Surrogate-model predictions

ML-HSE06 gives one Na atom in an interstitial position directly beside the C_O substitutional defect in bixbyite In2O3 in Ia-3 (remark: shallow levels aren't counted) a transition level above valence band (+5/+3) of 1.89 eV.
ML-predicted HSE06 gives Sb in place of one Si atom next to Zn at a Ge site in SiGe, ordered as zinc blende (the real alloy is random) a binding energy with pair and constituents neutral of 2.05 eV.
ML-estimated HSE06 gives the C_N-W_B complex in bulk hexagonal BN (remark: shallow levels aren't counted) a location of ε(+2/+1) above the valence band edge of 1.73 eV.
surrogate HSE06 predicts that Pd on Si's site next to interstitial Si in diamond cubic Si in Fd-3m has an equilibrium binding energy at mid-gap of 2.3 eV.